Surrogate-model predictions

Y<sub>3</sub>Al<sub>5</sub>O<sub>12</sub> (space group Ia-3d, no. 230), interstitial As diffusion, garnet, 3+ charge state; ML-estimated hybrid DFT (HSE06); migration barrier 1.26 eV
SiC (space group F-43m), Zr migration by the vacancy mechanism, 3C, on Si's site, paired with a vacancy of Si, charge +1; surrogate DFT (r2SCAN); migration barrier 6.06 eV
MgO, interstitial Fe diffusion, 1+ charge state; ML-DFT (r2SCAN); migration barrier 0.27 eV
CdTe, interstitial Nb diffusion, 3+ charge state; ML-DFT (r2SCAN); migration barrier 1.24 eV